# Neural-network predictions for known or invented materials

ML-r2SCAN meta-GGA run on ScTa4FeO13 (P63/mmc) finished: reflectance below the gap = 0.151
ML-r2SCAN meta-GGA run on SmNbO4 (C2/c) finished: reflectance below the gap = 0.129
ML-r2SCAN and r2SCAN+rVV10 run on Bi2TeSe2 (R3m) finished: reflectance below the gap = 0.387
ML-r2SCAN+U and HSE06 run on AgV(SO4)2 (C2/m) finished: reflectance below the gap = 0.069
ML-r2SCAN+U and HSE06 run on TaFeAcSrO₆ (P-1, No. 2) finished: reflectance below the gap = 0.122
ML-r2SCAN meta-GGA run on Tl₃AsO₃ (P2₁2₁2₁, No. 19) finished: reflectance below the gap = 0.176
ML-HSE06 hybrid DFT run on PbTaYSrO₆ (P2₁, No. 4) finished: reflectance below the gap = 0.130
ML-r2SCAN+U and HSE06 run on InCrVF6 (P312) finished: reflectance below the gap = 0.0597
ML-HSE06 hybrid DFT run on UMnBa₂O₆ (C2, No. 5) finished: reflectance below the gap = 0.123
ML-r2SCAN meta-GGA run on gallium orthovanadate (GaVO₄) (Pnc2, No. 30) finished: reflectance below the gap = 0.172
ML-r2SCAN meta-GGA run on AlInCu₂Se₄ (I-42m, No. 121) finished: reflectance below the gap = 0.244
ML-r2SCAN+rVV10 and HSE06 run on europous bromide (EuBr₂) (P2/m, No. 10) finished: reflectance below the gap = 0.089